ML-r²SCAN+rVV10 predicts that Pt$_2$Al$_2$Se$_3$S(2 0 $\bar{1}$) (C2) has a surface energy σ of 0.65 J/m².
ML-HSE06 with spin-orbit coupling where it matters, averaged at 300 K, over all directions predicts that LiMgMoN$_3$ (Cc) has an average effective mass of holes with the HSE06 hybrid functional of 1.76 m0.
ML-r2SCAN meta-GGA predicts that WMnSb (Pnma) has an elastic shear modulus of 33.6 GPa.
ML-r²SCAN+rVV10 with HSE06 band edges predicts that the Ca$_2$SiO$_4$(010)/Ag$_2$SiO$_3$(011) heterojunction has a valence band discontinuity ΔE$_v$ (positive if higher in the film) of -1.01 eV.
ML-r²SCAN+rVV10 with HSE06 band edges predicts that the Ba$_2$ZrS$_4$(001)/Sc$_2$O$_3$(100) heterojunction, fit 2 has a valence band discontinuity ΔE$_v$ (positive if higher in the film) of 1.76 eV.
ML-HSE06 + spin-orbit coupling predicts that the InP/In$_{0.4375}$Al$_{0.5625}$As$_{0.5}$P$_{0.5}$ interface on GaAs(110) (remark: this method failed a lab check) has a valence band discontinuity ΔE$_v$ (positive if higher in the first layer) of 0.18 eV.
ML-r²SCAN+rVV10 gives Ni(001) on B-ended AlB2(10−14) (aluminium diboride structure) (remark: this method failed a lab check) a work of interfacial separation per unit area of 4.06 J/m².
ML-HSE06 hybrid DFT gives Si on Al's site in AlP (F-43m) (remark: further charges may be stable) a (1+/0) level relative to the valence band maximum of 2.26 eV.